amorphous Al0.9Nb0.1O1.6 on InAlAs2 by ML-r²SCAN with hybrid band edges (remark: a learned potential made the glass; this method failed a lab check) => conduction band discontinuity (Al₀.₉Nb₀.₁O₁.₆ relative to InAlAs₂) 1.57 eV
a-P₀.₇Si₀.₃O₂.₃₅/SiGe₃ heterojunction by ML-r²SCAN with hybrid band edges (remark: a learned potential made the glass; this method failed a lab check) => conduction band discontinuity (P₀.₇Si₀.₃O₂.₃₅ relative to SiGe₃) 4.19 eV
a-Zr₀.₇Nb₀.₃O₁.₃₁N₀.₅₆/GaN heterojunction by ML-r²SCAN with hybrid band edges (remark: a learned potential made the glass; this method failed a lab check) => conduction band discontinuity (Zr₀.₇Nb₀.₃O₁.₃₁N₀.₅₆ relative to GaN) 0.28 eV
amorphous N0.7Hf0.3O2.35 on GaN by ML-r²SCAN with hybrid band edges (remark: a learned potential made the glass; this method failed a lab check) => conduction band discontinuity (N₀.₇Hf₀.₃O₂.₃₅ relative to GaN) 2.23 eV
a-Zn₀.₆Lu₀.₄O₁.₂/1L WS₂ heterojunction by ML-r²SCAN with hybrid band edges (remark: a learned potential made the glass; this method failed a lab check) => conduction band discontinuity (Zn₀.₆Lu₀.₄O₁.₂ relative to WS₂) 1.24 eV
a-Be₀.₉Ba₀.₁O₀.₈₆N₀.₁/GaSb heterojunction by ML-r²SCAN with hybrid band edges (remark: a learned potential made the glass; this method failed a lab check) => conduction band discontinuity (Be₀.₉Ba₀.₁O₀.₈₆N₀.₁ relative to GaSb) 3.06 eV
a-Ta₀.₇Al₀.₃O₂.₂/InAs heterojunction by ML-r²SCAN with hybrid band edges (remark: a learned potential made the glass; this method failed a lab check) => conduction band discontinuity (Ta₀.₇Al₀.₃O₂.₂ relative to InAs) 2.90 eV
a-Hf₀.₈Er₀.₂O₁.₆₃N₀.₁₈/1L MoS₂ heterojunction by ML-r²SCAN with hybrid band edges (remark: a learned potential made the glass; this method failed a lab check; 4f levels left out) => conduction band discontinuity (Hf₀.₈Er₀.₂O₁.₆₃N₀.₁₈ relative to MoS₂) 2.54 eV